Estimated by a model fitted to DFT

Calculations on an aluminum vacancy next to arsenic replacing nitrogen (VAl–AsN) in wurtzite AlN with estimated HSE06 (remark: shallow levels aren't counted) yield a trap level E$_t$ − E$_v$ (4+/3+) of 0.33 eV. Calculations on S on O's site next to Ta on Hf's site in HfZrO4 (space group Pc) (an ordered alloy) with ML-HSE06 (remark: shallow levels aren't counted) yield a trap level E$_t$ − E$_v$ (5+/3+) of 1.4 eV. With ML-predicted HSE06, we obtain for tungsten replacing hafnium next to phosphorus replacing hafnium (WHf–PHf) in ferroelectric orthorhombic HfO$_2$ (remark: shallow levels aren't counted) a trap level E$_t$ − E$_v$ (+/−) of 4.19 eV. Calculations on interstitial Cr next to interstitial H in alpha-quartz SiO2 (space group P3221) with surrogate HSE06 (remark: shallow levels aren't counted) yield a trap level E$_t$ − E$_v$ (0/−) of 6.6 eV. Calculations on interstitial Ni next to interstitial vanadium (V, which isn't a vacancy) in hexagonal La2O3 (space group P-3m1) with estimated HSE06 (remark: shallow levels aren't counted) yield a trap level E$_t$ − E$_v$ (+/0) of 4.06 eV.